Estimated by a model fitted to DFT

We ran estimated r²SCAN+rVV10 on Ta₂C(0001)/IrSi(101) and found that its work of separation is 4.98 J/m^2. We ran estimated r²SCAN+rVV10 on Cmcm NbB(001) on Fddd TiSi2(010) and found that its work of separation is 3.99 J/m^2. We ran estimated r²SCAN+rVV10 on the MgF₂(110)/Zn(0001) interface (remark: this method failed a lab check: a work of adhesion's change between two substrates) and found that its work of separation is 0.34 J/m^2. We ran estimated r²SCAN+rVV10 on Pd₃Sn(100)/Ti₂C(100) and found that its work of separation is 3.67 J/m^2. When ScPd₃(100)/Cu₂HgGeS₄(001) is calculated with estimated r²SCAN+rVV10 (remark: this method failed a lab check: work of separation), the work of separation is 2.34 J/m^2. We ran estimated r²SCAN+rVV10 on NiSi₂(110)/PdS(110) (remark: this method failed a lab check: work of separation) and found that its work of separation is 1.5 J/m^2. When AuZn(100)/Zr₅Te₄(100) is calculated with estimated r²SCAN+rVV10, the work of separation is 1.22 J/m^2. When BaS(100)/cubic ZnS(110) is calculated with estimated r²SCAN+rVV10, the work of separation is 0.43 J/m^2. We ran estimated r²SCAN+rVV10 on NiAl(111)/Hf₂S(101̄0) and found that its work of separation is 3.1 J/m^2. We ran estimated r²SCAN+rVV10 on Cmc21 K2S3(100) on Pm-3m UO3(110) and found that its work of separation is 0.96 J/m^2. We ran estimated r²SCAN+rVV10 on NbRh₃(100)/HfRu(100) and found that its work of separation is 5.47 J/m^2. When TiW(111) [bcc (111)]/Co₂MnSi(110) is calculated with estimated r²SCAN+rVV10, the work of separation is 4.08 J/m^2. When Fm-3m Cu(111) on Pa-3 PdAs2(100) is calculated with estimated r²SCAN+rVV10, the work of separation is 2.24 J/m^2. When BaNbO₃(100)/ThO₂(111) is calculated with estimated r²SCAN+rVV10 (remark: this method failed a lab check: work of separation), the work of separation is 1.11 J/m^2. When Fd-3m Bi2Ru2O7(111) on C2/m NbSb2(10-1) is calculated with estimated r²SCAN+rVV10, the work of separation is 1.31 J/m^2. When TbNiSb(100)/TmOI(001) is calculated with estimated r²SCAN+rVV10, the work of separation is 0.75 J/m^2.